{"compound": "HfGeO4", "space_group": "I41/amd", "method": "ML-r2SCANh", "static k value": 12.9}
{"compound": "rhombohedral Ni3Se2(10-11)/hexagonal BaAgP(0001) stack", "method": "ML-r2SCAN+rVV10 with HSE06 band edges", "remark": "this method failed a lab check", "n-type barrier height [eV]": 1.01}
{"compound": "a-SiN0.515 (ρ = 2.424 g/cm³)", "method": "ML-r2SCAN+rVV10", "remark": "a learned potential made the glass", "modulus of elasticity in tension [GPa]": 149}
{"compound": "La2Ag2Al", "space_group": "C2/m", "method": "ML-DFT (r2SCAN)", "bulk modulus K [GPa]": 54}
{"compound": "amorphous arsenic-antimony-tellurium (17 at.% As, 5 at.% Sb and 78 at.% Te)", "method": "ML-r2SCAN+D3", "remark": "a learned potential made the glass", "estimated energy gap excluding band tails [eV]": 0.87}
{"compound": "BaCa7Mg8Si8", "space_group": "P1", "system": "Mg and Ca on each other's sites, charge: 0", "method": "ML-DFT (r2SCAN)", "total energy change on exchanging the positions of two nearby atoms [eV]": 0.62}
{"compound": "GdCu4In", "space_group": "P63mc", "system": "(10-11) surface plane", "method": "ML-DFT (r2SCAN)", "E_surf [J m⁻²]": 1.53}
{"compound": "V impurity in Pt at T = 600 K", "method": "ML-DFT (r2SCAN)", "grain boundary segregation free energy [eV]": 0.00}
{"compound": "ZnNi3", "space_group": "Pmmn", "system": "(001) surface plane", "method": "ML-DFT (r2SCAN)", "WF [eV]": 4.69}
{"compound": "face-centered cubic Pt(111)/tetragonal BaSrTi2O6(110) [perovskite (100)] stack", "method": "ML-r2SCAN+rVV10 with HSE06 band edges", "remark": "this method failed a lab check", "n-type barrier height [eV]": 0.70}
{"compound": "NaSrBO3", "space_group": "P21/c", "method": "ML-DFT (r2SCAN)", "estimated band gap Eg [eV]": 4.51}
{"compound": "ZnFe2TiC2O4F12", "space_group": "P42/m", "system": "(101) surface plane", "method": "ML-r2SCAN+rVV10", "E_vac − E_VBM [eV]": 8.40}
{"compound": "amorphous Si77Zr13B10 oxide", "method": "ML-DFT (r2SCAN)", "remark": "a learned potential made the glass", "total dielectric constant (electronic + ionic)": 4.76}
{"compound": "monolayer MoSe2 on Td-MoTe2", "method": "ML-r2SCAN+rVV10 with HSE06 band edges", "remark": "this method failed a lab check", "n-type barrier height [eV]": 0.94}
{"compound": "Cs2BiCu3F11", "space_group": "Cm", "method": "ML-r2SCAN+rVV10", "hole effective mass [m_0]": 6.9}
{"compound": "Hf impurity in Al at T = 500 K", "method": "ML-DFT (r2SCAN)", "grain boundary segregation free energy [eV]": -0.34}
{"compound": "Cd2CaO3", "space_group": "Imm2", "method": "ML-DD-RSH-CAM with spin-orbit coupling", "estimated band gap Eg [eV]": 3.17}
{"compound": "Ag5Au3Si2", "space_group": "Pmma", "system": "(103) surface", "method": "ML-DFT (r2SCAN)", "WF [eV]": 4.61}
{"compound": "Mg3(BSe3)2", "space_group": "I212121", "method": "ML-DFT (r2SCAN)", "G-modulus [GPa]": 18.3}
{"compound": "LaAl3(BO3)4", "space_group": "R32", "method": "ML-DFT (r2SCAN)", "bulk modulus K [GPa]": 199}
{"compound": "Mg2IrGd3Se8", "space_group": "R-3m", "method": "ML-hybrid DFT (HSE06)", "electronic contribution to the dielectric constant": 6.44}
{"compound": "Cd(10-10)/1L-GaSe", "method": "ML-r2SCAN+rVV10", "unrelaxed work of separation W_sep [J m⁻²]": 0.30}
{"compound": "Zn3Ni/HfO2 stack", "method": "ML-DFT (r2SCAN)", "remark": "a learned potential made the glass", "unrelaxed work of separation [J m⁻²]": 0.98}
{"compound": "BaCo4O8", "space_group": "Cc", "method": "ML-r2SCAN+U and HSE06", "static k value": 11.8}
{"compound": "Cr3Th4N8", "space_group": "I4/mmm", "system": "neutral Th vacancy, Th-rich", "method": "ML-DFT (r2SCAN)", "formation energy [eV]": 5.73}
{"compound": "Cu2MgSiTe3S", "space_group": "Cm", "system": "Ni at the Mg position", "method": "ML-DD-RSH-CAM", "remark": "further charges may be stable", "acceptor ionization energy (0/-1) [eV]": 1.14}
{"compound": "FeCoRhMn", "space_group": "F-43m", "method": "ML-DFT (r2SCAN)", "ΔEf [eV per atom]": -0.22}
{"compound": "Co2As3O10", "space_group": "Pc", "method": "ML-r2SCAN+U+rVV10", "bulk modulus K [GPa]": 91}
{"compound": "MnVFeRu", "space_group": "P4mm", "method": "ML-DFT (r2SCAN)", "ħω_p [eV]": 3.33}
{"compound": "Ba6PtZn", "space_group": "P-31c", "system": "(10-12) surface plane", "method": "ML-DFT (r2SCAN)", "WF [eV]": 2.36}
{"compound": "Ca0.5Pb0.5HfO3/PbSnO3 heterostructure (substrate: BiSc0.75Lu0.25O3(001))", "method": "an ML model of a dielectric-dependent hybrid + spin-orbit coupling", "remark": "this method failed a lab check", "conduction band step from Ca0.5Pb0.5HfO3 to PbSnO3 [eV]": -1.86}
{"compound": "CaSnSb2", "space_group": "I4/mcm", "method": "ML-hybrid DFT (HSE06)", "estimated band gap Eg [eV]": 0.00}